Machine-learning estimates, not calculations

We ran surrogate r2SCAN on interstitially diffusing B in the -1 charge state in HfO2 (monoclinic) and found that its migration barrier is 1.8 eV.